| Formula | Symmetry | Case | Theory | ΔEf [eV] |
|---|---|---|---|---|
| Ca-Ni-Sn compound CaNi2Sn | Pmma, No. 51 | neutral V_Ni, Ni-rich conditions | ML-r²SCAN | 0.50 |
| RaSrGeHF7 | P4/nmm | neutral F vacancy, F-rich | ML-r²SCAN | 5.03 |
| plutonium zirconium oxide Pu6ZrO12 | R-3, No. 148 | neutral V_O, O-rich conditions | ML-r²SCAN | 5.70 |
| LiAlGeS4 | I-4 | neutral Al vacancy, Al-rich | ML-r2SCAN+rVV10 | 5.91 |